Estimates, from a fitted model

For each compound: ML-estimated thermal conductivity [W/(m K)]; ML-estimated volume per atom [Å^3]; ML-estimated Debye temperature θ_D [K]
Ba₃SiAg₆O₈: 0.92, 16.88, 220
Hf₃Ni₃Bi₄P₃: 8.7, 19.80, 190
Li₀.₂₅Na₀.₇₅F: 8.3, 11.44, 510
Hf₂O₃S: 5.9, 13.28, 410
Zn₃GeCl₂O₄: 3.00, 16.55, 300
Al2BiSb: 11.9, 29.9, 250
SBr₄: 0.98, 32.7, 120
RbCBr5: 0.60, 32.5, 110